These calculated values have been blurred a little, so none is exact

alpha-Al2O3 (R-3c), nearest-neighbor pair of substitutional lanthanum on the aluminum sublattice and gallium in place of one aluminum atom; approximate HSE06; transition level below conduction band (+1/0): 7.04 eV
monoclinic HfO2, Lu_Hf-Y_Hf complex; approximate HSE06 (remark: the host may rearrange around Lu_Hf–Y_Hf(+1)); transition level below conduction band (+1/0): 6.02 eV
monoclinic ZrO2, La replacing a Zr atom; approximate HSE06; transition level below conduction band (0/-1): 4.37 eV